These calculated values have been blurred a little, so none is exact

## monoclinic hafnium oxide (No. 14), S_O-H_i
approximate HSE results
remark: a level of S_O–H_i may be missing
binding energy (positive if they attract) (S_O(+2) + H_i(+1) → S_O–H_i(+3)): -0.2 eV